compound; space group; system; functional; energy cost of swapping two nearby atoms [eV]
Co1 Rh7 Ru4; P-4m2, No. 115; interchange of one Rh atom and one Ru atom, charge: 0; ML-r2SCAN; -0.2
ScVAs; Pnma; As and V on each other's sites, charge: 0; ML-r2SCAN; 3.5
spinel MgSc2Te4; -; interchange of one Te atom and one Sc atom, charge: 0; ML-r2SCAN; 4.9
F2 Fe1 Sn2 Te2; P-4m2, No. 115; interchange of one Fe atom and one Sn atom, charge: 0; ML-r²SCAN+rVV10; 1.2
As1 Cs1 P2 S6; P2/c, No. 13; interchange of one Cs atom and one As atom, charge: 0; ML-r²SCAN+rVV10; 1.9
Hf1 O3 Zn1; R-3, No. 148; interchange of one Hf atom and one Zn atom, charge: 0; ML-r2SCAN; 0.7
Au1 C1 Mn3; Pm-3m, No. 221; interchange of one Au atom and one Mn atom, charge: 0; ML-r2SCAN; 1.7
C12H5N5O2S6; P-1, No. 2; interchange of one C atom and one H atom, charge: 0; ML-r2SCAN; 0.9
In2 N3 Sc1; Cmc21, No. 36; interchange of one Sc atom and one In atom, charge: 0; ML-r2SCAN; 0.3
Ga3 Ge1 Ni18 Si2; P4/mmm, No. 123; interchange of one Ga atom and one Si atom, charge: 0; ML-r2SCAN; 0.0
MAX-phase V2GaN; -; interchange of one Ga atom and one V atom, charge: 0; ML-r2SCAN; 3.1
S1 Se2 Y2; C2/m, No. 12; interchange of one S atom and one Se atom, charge: 0; ML-r2SCAN; 0.0
Ga2 O5 Sr2; Ima2, No. 46; interchange of one Sr atom and one Ga atom, charge: 0; ML-r2SCAN; 3.2
Fe3 Ga1 V1; Cmcm, No. 63; interchange of one V atom and one Fe atom, charge: 0; ML-r2SCAN; 0.1
K2GeO3; P212121; K and Ge on each other's sites, charge: 0; ML-r2SCAN; 4.1
C3 Ta2 V2; P-62m, No. 189; interchange of one C atom and one Ta atom, charge: 0; ML-r2SCAN; 11.2
In1 Pd2 Sc2; P4/mbm, No. 127; interchange of one In atom and one Pd atom, charge: 0; ML-r2SCAN; 1.4
Li2 O6 Po1 Pt1; P-1, No. 2; interchange of one Po atom and one Li atom, charge: 0; ML-r2SCAN; 2.2
Al3 Ni1 Ti6; P21/m, No. 11; interchange of one Al atom and one Ni atom, charge: 0; ML-r2SCAN; 0.2
Ca2 Ru2 S7; Fd-3m, No. 227; interchange of one Ca atom and one Ru atom, charge: 0; ML-r2SCAN; 1.8
In11 Mg1; P4/mmm, No. 123; interchange of one In atom and one Mg atom, charge: 0; ML-r2SCAN; 0.1
As2 Pd6 Zn1; C2/m, No. 12; interchange of one Zn atom and one Pd atom, charge: 0; ML-r2SCAN; 0.7
Ba3Pt2Sn4; C2/m; Ba and Sn on each other's sites, charge: 0; ML-r2SCAN; 2.3
Cr2 O6 Pb1; P42/mnm, No. 136; interchange of one Pb atom and one Cr atom, charge: 0; ML-r2SCAN; 1.7
Gd4 Te7; P-42m, No. 111; interchange of one Gd atom and one Te atom, charge: 0; ML-r2SCAN; 3.9
Al2 Te3; Cc, No. 9; interchange of one Al atom and one Te atom, charge: 0; ML-r2SCAN; 4.3
Au1 La2 Pt1; P21/m, No. 11; interchange of one La atom and one Au atom, charge: 0; ML-r2SCAN; 2.6
MgZn2CdTe4; I-42m; Zn and Mg on each other's sites, charge: 0; ML-r²SCAN+rVV10; -0.1
Bi2 W1; I4/mmm, No. 139; interchange of one Bi atom and one W atom, charge: 0; ML-r2SCAN; 2.7
Er2 O2 S1; P-3m1, No. 164; interchange of one S atom and one Er atom, charge: 0; ML-r2SCAN; 10.9
C2 Cs1 K1; Pnma, No. 62; interchange of one C atom and one Cs atom, charge: 0; ML-r2SCAN; 4.6
Fe2 O12 P3 V1; C2/c, No. 15; interchange of one V atom and one P atom, charge: 0; ML-r²SCAN+U; 1.5